# ML estimates (not first-principles results)

We ran ML-r²SCAN on orthorhombic HfTi$_5$ (space group Immm) and found that its cohesion energy is 4.9 eV/atom.
When monoclinic GaIrPd$_3$Pt (space group C2/m) is calculated with ML-r²SCAN, the cohesion energy is 4.9 eV/atom.